# Estimates from a network trained on simulations for possibly hypothetical materials

Formula; Theory; Remark; Electron barrier height [eV]
CaGe/InAs (110); ML-r²SCAN with HSE06 band edges; this method failed a lab check; -0.66